Sn3Ge [No. 51] was studied in ML-r²SCAN, where its volume equals 32.5 Å³/atom. TiGe [No. 186] was studied in ML-r²SCAN, where its width of hyperbolic range equals 0.000 eV.